Q: What does ML-r²SCAN shifted to the HSE06 gap give for Ca₄O₉Sb₂ (P2₁/c)?
A: The Abbe number V_d is 41.

Q: What does ML-DFT-r2SCAN give for Au₃Gd₃Rh₂V₃Zr₃ (P6̄2m)?
A: The magnon band width is 29 meV.